Machine-learning estimates, not calculations

Within ML-predicted HSE06, Pt interstitial carrying total charge +2 in LaAlO3 (rhombohedral) is found to have a diffusion barrier of 1.99 eV.
Cl on the C sublattice and N occupying one C site side by side in 4H-SiC was studied in ML-estimated HSE06, where its pair binding energy at total charge +1 equals 0.28 eV.
Within surrogate HSE06, the P_O-N_i complex in monoclinic HfO2 (remark: shallow levels aren't counted) is found to have a transition level for +2/+1 relative to the VBM of 2.82 eV.
Within ML-predicted r2SCAN, interstitially diffusing Ag, q = 0 in SiGe [F-43m] (ordered zinc-blende) is found to have a long-range migration barrier of 0.45 eV.
Ag at a site normally held by Si as a nearest neighbour of the Cr_i defect in c-Si was studied in ML-predicted HSE06, where its fixed-charge binding energy (q = -1) equals 1.64 eV.
Cadmium in place of one gallium atom paired with an oxygen atom at an interstitial site in zinc-blende GaP [F-43m] was studied in surrogate HSE06, where its pair binding energy (Cd_Ga(-1) + O_i(0) → Cd_Ga–O_i(-1)) equals -0.04 eV.
Within ML-predicted HSE06, substitutional Mn on the Hf site immediately neighbouring interstitial Cl in zircon-type HfSiO4 is found to have a binding energy of the complex formed via Mn_Hf(-1) + Cl_i(0) → Mn_Hf–Cl_i(-1) of 1.77 eV.
In-site W with an adjacent In vacancy [0] in In2O3 (bixbyite) was studied in estimated r2SCAN, where its activation energy for migration equals 3.3 eV.
An extra N atom between lattice sites as a nearest neighbour of a single Mn atom replacing Al in wurtzite AlN [P63mc] was studied in surrogate HSE06, where its binding energy (Fermi level at mid-gap) equals 1.14 eV.
The Zn_Ga-V_Zn complex in crystalline InGaZnO4, with Ga and Zn ordered in rows was studied in ML-HSE06, where its association energy for Zn_Ga(0) + v_Zn(+1) → Zn_Ga–v_Zn(+1) equals 0.76 eV.
Within estimated HSE06, the 1NN complex of substitutional Ti on the Ga site with Si occupying one Ga site in wurtzite GaN (remark: shallow levels aren't counted) is found to have a thermodynamic charge transition level (+2/+1) from the valence band of 2.35 eV.
A nearest-neighbor pair of a Cl interstitial and substitutional In on the Mo sublattice in 2H-MoS2 [P63/mmc] was studied in ML-predicted HSE06, where its binding energy of the pair in charge state -1 equals 1.26 eV.
Ni atom at an interstitial site [+2] in InP (zinc-blende) was studied in surrogate HSE06, where its energy barrier for diffusion (excluding formation) equals 1.05 eV.
A sodium interstitial beside substitutional carbon on the oxygen sublattice in monoclinic ZrO2 was studied in surrogate HSE06, where its binding energy of the pair in charge state -1 equals 0.68 eV.
Within surrogate r2SCAN, migration of interstitial Nb in GaSb [F-43m] (zinc-blende, charge 0) is found to have a migration barrier of 1.36 eV.
Within ML-HSE06, Y on the Zn sublattice paired with the Li interstitial at nearest-neighbour distance in wurtzite ZnO [P63mc] is found to have a binding energy for E_F pinned at mid-gap of -0.39 eV.
An oxygen interstitial beside sodium substituting for silicon in alpha-quartz SiO2 was studied in ML-estimated HSE06 (remark: shallow levels aren't counted), where its 0/-1 ionization level above the VBM equals 2.2 eV.
The nearest-neighbour pair of an extra C atom between lattice sites and the S_Ge substitutional defect in diamond-cubic Ge [Fd-3m] was studied in ML-estimated HSE06, where its binding energy of the +1 complex equals 1.7 eV.
A Sn_Al substitution beside a magnesium atom occupying an aluminum site in corundum (Al2O3) was studied in surrogate HSE06, where its binding energy when E_F lies at the conduction band's bottom equals -0.31 eV.
Cd on the W site next to Hf on the W site in 2H-WS2 [P63/mmc] was studied in ML-predicted HSE06 (remark: shallow levels aren't counted), where its E_C − ε(0/-1) equals 1.35 eV.
Ga on Zr's site next to Li on Hf's site in Hf0.5Zr0.5O2 in hafnia's polar orthorhombic form, with Hf and Zr in alternate (001) planes was studied in ML-HSE06 (remark: shallow levels aren't counted), where its 0/-1 level, VBM-referenced equals 1.18 eV.
Within ML-HSE06, the Lu_Zn substitutional defect next to Zr occupying one Zn site in sphalerite (ZnS) is found to have a binding energy, neutral complex from neutral partners of 0.48 eV.
Within ML-HSE06, a nearest-neighbor pair of Re on the Si site and substitutional Li on the Zr sublattice in ZrSiO4 [I41/amd] is found to have a binding energy when E_F lies at the valence band's top of -0.05 eV.